Estimates, from a fitted model

Columns: ML-estimated highest Γ-point phonon frequency [cm^-1]; ML-estimated bulk modulus K [GPa]; ML-estimated coefficient of linear thermal expansion [10⁻⁶/K]; ML-estimated average volume per atom [Å^3]
Ga2TeS2 = 380 34.3 8.6 26
Si1.67Tm0.1Y0.9 = 410 91 12.7 19.1
Ti1.8Zr0.2C0.985 = 660 155 7.2 13.6
Ti0.87Nb0.13C = 690 249 8.1 10.6
HoTbO3 = 620 155 8.7 14.1
Ba2CuAs2O8 [C2/m] = 940 58 9.9 16.7
Er3GaC = 370 92 8.4 22
NiCa2O2F2 = 630 105 15.1 12.3
MoCo2S6 = 480 67 11.3 16.5
BaFeHC [P3m1] = 1800 58 12.5 16.4
PrH6 = 2200 40.7 18.6 9.3
Sn4Cu3CaO12 = 710 199 8.5 11.0
Nb2Cd4O9 = 760 142 9.5 12.8
Bi3Dy5Br = 160 64 14.6 28
KCuP3O9 = 1300 33.6 14.5 13.5
ZnP2O4 = 1100 38.8 13.5 13.3
Ru2Lu2S7 = 400 107 9.4 18.0
NaMnInHO5 = 1500 81 13.7 11.4
Yb3Sb2V3O15 = 850 154 6.7 11.9
ordered CuTe0.5Se1.5 = 220 53 12.8 22
Ba4KW2N7 = 980 64 13.3 20
KN2F = 1600 18.2 44.3 16.6
Ba3Al2Tl3N5 = 670 64 12.4 19.1
Sr5Ta2.1Nb1.9O15 = 900 126 10.2 13.4